{"compound": "VAs2O7", "space_group": "P21", "method": "ML-r2SCAN+U", "zero-point energy (ZPE) [meV atom⁻¹]": 79}
{"compound": "La₅Mo₄Se₁₆", "space_group": "P1, no. 1", "method": "ML-r2SCAN+U", "zero-point energy (ZPE) [meV atom⁻¹]": 27}
{"compound": "AgTe3", "space_group": "Im-3m", "method": "ML-r2SCAN+rVV10", "zero-point energy (ZPE) [meV atom⁻¹]": 16}
{"compound": "SrMg₁₄VO₁₆", "space_group": "Pmmm, no. 47", "method": "ML-r2SCAN+U", "zero-point energy (ZPE) [meV atom⁻¹]": 68}
{"compound": "Cs₂Bi₂(ZrO₃)₃F₂", "space_group": "P1̄, no. 2", "method": "ML-r²SCAN", "zero-point energy (ZPE) [meV atom⁻¹]": 52}
{"compound": "AgInSe₂", "space_group": "P4̄m2, no. 115", "method": "ML-r2SCAN+rVV10", "zero-point energy (ZPE) [meV atom⁻¹]": 23}
{"compound": "Na3BeAlSi2O8", "space_group": "P21212", "method": "ML-r²SCAN", "zero-point energy (ZPE) [meV atom⁻¹]": 87}
{"compound": "Na3Pt5Rh15", "space_group": "Pm", "method": "ML-r²SCAN", "zero-point energy (ZPE) [meV atom⁻¹]": 29}
{"compound": "MgZnSnSe4", "space_group": "I-4", "method": "ML-r2SCAN+rVV10", "zero-point energy (ZPE) [meV atom⁻¹]": 29}
{"compound": "SnAs₄Se₈", "space_group": "F4̄3m, no. 216", "method": "ML-r2SCAN+rVV10", "zero-point energy (ZPE) [meV atom⁻¹]": 24}
{"compound": "Th₃Sn₃Te₂PbO₁₂", "space_group": "I4/mmm, no. 139", "method": "ML-r²SCAN", "zero-point energy (ZPE) [meV atom⁻¹]": 51}
{"compound": "Cs₂PoCl₆", "space_group": "Fm3̄m, no. 225", "method": "ML-r2SCAN+rVV10", "zero-point energy (ZPE) [meV atom⁻¹]": 22}
{"compound": "Mn₃Gd₂O₈", "space_group": "C2/m, no. 12", "method": "ML-r2SCAN+U", "zero-point energy (ZPE) [meV atom⁻¹]": 66}
{"compound": "Pd₃Ti₂", "space_group": "P4/mbm, no. 127", "method": "ML-r²SCAN", "zero-point energy (ZPE) [meV atom⁻¹]": 28}
{"compound": "Hf₅Ir₄", "space_group": "Pnma, no. 62", "method": "ML-r²SCAN", "zero-point energy (ZPE) [meV atom⁻¹]": 22}
{"compound": "Li2Mg3BiSbTe", "space_group": "P3m1", "method": "ML-r2SCAN+rVV10", "zero-point energy (ZPE) [meV atom⁻¹]": 32}